ML-r²SCAN gives the calcium copper arsenide CaCuAs [P6̄m2] an elastic constant C33 of 90 GPa.
ML-r²SCAN gives Ag2HgGaS4 [I-42m] an elastic constant C33 of 76 GPa.
ML-r2SCAN+U gives SrMnO2 [Pm] an elastic constant C33 of 134 GPa.
ML-r²SCAN predicts that intermetallic TaCu₂Al₃ [P4/mmm] has an elastic constant C33 of 202 GPa.
ML-r²SCAN gives intermetallic Ca₁₄Al₂In₃Sn₁₈ [I4/mmm] an elastic constant C33 of 74 GPa.
ML-r²SCAN gives intermetallic MnCo₆Ga [P4/mmm] an elastic constant C33 of 231 GPa.
ML-r²SCAN predicts that the calcium copper phosphide Ca₄Cu₈P₇ [P2₁/m] has an elastic constant C33 of 170 GPa.
ML-r²SCAN gives Hf₃Ta₉Si₆C₂N₁₃ [P1] an elastic constant C33 of 516 GPa.
ML-r2SCAN+rVV10 and r2SCAN gives the calcium magnesium bismuth phosphide CaMg₂BiP [P3m1] an elastic constant C33 of 91 GPa.
ML-r2SCAN+U gives the cerium indium vanadium fluoride CeInVF₆ [C2] an elastic constant C33 of 39 GPa.
ML-r²SCAN gives intermetallic Al₁₂Fe₉Pd₂Pt [P4/mmm] an elastic constant C33 of 204 GPa.
ML-r²SCAN gives K₂Ca₄MoTi₄O₁₆ [P1̄] an elastic constant C33 of 126 GPa.
ML-r²SCAN predicts that La2AuRu3Al4 [P-4m2] has an elastic constant C33 of 148 GPa.
ML-r²SCAN gives NaSr₃Ga₃Ge₃H₄ [P1̄] an elastic constant C33 of 75 GPa.
ML-r²SCAN predicts that Ag2Au3Ga2 [C2/m] has an elastic constant C33 of 136 GPa.
ML-r²SCAN gives the strontium lanthanum nickel oxide Sr₃LaNi₂O₉ [P3̄m1] an elastic constant C33 of 237 GPa.
ML-r²SCAN predicts that La₂ZnP₂O [C2/m] has an elastic constant C33 of 136 GPa.
ML-r²SCAN gives the strontium beryllium phosphide Sr₂BeP₂ [Cmc2₁] an elastic constant C33 of 86 GPa.
ML-r²SCAN predicts that MgGa3 [P63/mmc] has an elastic constant C33 of 79 GPa.
ML-r²SCAN predicts that Ba₂Fe₃O₃S₂ [Pbam] has an elastic constant C33 of 145 GPa.
ML-r²SCAN predicts that intermetallic La₃Mg₂Pd₂Sc₄ [Immm] has an elastic constant C33 of 76 GPa.
ML-r²SCAN gives intermetallic La₃Zn₂Au₄ [C2/m] an elastic constant C33 of 99 GPa.
ML-r²SCAN gives intermetallic In₂RhPt [P4/mmm] an elastic constant C33 of 193 GPa.
ML-r2SCAN+U predicts that the lithium cobalt oxide Li₆CoO₄ [P4₂/nmc] has an elastic constant C33 of 169 GPa.
ML-r2SCAN+U predicts that the calcium copper tin oxide Ca₂₃CuSn₄O₃₂ [Amm2] has an elastic constant C33 of 190 GPa.
ML-r²SCAN predicts that Mn2Tl4V30Au [P3] has an elastic constant C33 of 204 GPa.
ML-r²SCAN gives CsAg(TaO₃)₂ [P2₁/c] an elastic constant C33 of 159 GPa.
ML-r2SCAN+rVV10 and r2SCAN predicts that the zinc cadmium selenide ZnCd₂Se₃ [Imm2] has an elastic constant C33 of 76 GPa.
ML-r²SCAN gives La₄GeCa [F222] an elastic constant C33 of 53 GPa.
ML-r2SCAN+U and HSE06 gives the chromium manganese niobium oxide CrMnNbO₆ [P2] an elastic constant C33 of 364 GPa.
ML-r²SCAN gives TaPd4Au4 [I4/mmm] an elastic constant C33 of 227 GPa.
ML-r²SCAN gives Ba₃MgGe₂O₆ [P3̄m1] an elastic constant C33 of 135 GPa.